Approximate values from a learned model for real and hypothetical materials (not calculations)

We ran ML-r2SCAN on crystalline IrRu on amorphous HfO2 with 7 O/nm² between them (remark: a learned potential made the glass) and found that its unrelaxed work of adhesion is 1.58 J m⁻².

We ran ML-HSE06 on a Zr atom occupying a Ga lattice site in CuGa2AsSe2 (space group I-4m2) (remark: further charges may be stable) and found that its charge-state transition level (0/−) referenced to the VBM is 1.13 eV.

We ran ML-HSE06, on the structure from r2SCAN on CaAl2O4 (space group Fd-3m) and found that its electronic contribution to the relative permittivity at the HSE06 level is 3.01.

We ran ML-r2SCAN on the dilute limit of Pb doping in Zn (space group Fm-3m) and found that its dissolution energy from the elemental solute is 1.26 eV.

When Cr5Te4 (space group I4/m) is calculated with ML-r2SCAN, the average linear thermal expansion coefficient at 300 K is 17.6 10⁻⁶/K.

We ran ML-r2SCAN+rVV10 on In2GeSb2Te3Se6 (space group P21) and found that its average linear thermal expansion coefficient at 300 K is 13.4 10⁻⁶/K.

When a (112)-oriented TiMn3Rh4 surface (space group Pmmm) is calculated with ML-RPBE, the adsorption energy of atomic oxygen at the GGA-RPBE level is -0.94 eV.

When Mg6In8AgPPt (space group P-6m2) is calculated with ML-r2SCAN, the G is 17.8 GPa.